According to ML-r2SCAN+rVV10, NiPSe₄ (C2/m, No. 12) has a predicted band gap of 0.00 eV.
According to ML-DFT (r2SCAN), Co₂In₂Si₃ (cobalt indium silicide) (P3m1, No. 156) has a predicted band gap of 0.00 eV.